ML-r2SCAN+rVV10 gives Ga2HgS4 (I-4) an electron effective mass of 0.221 m_e.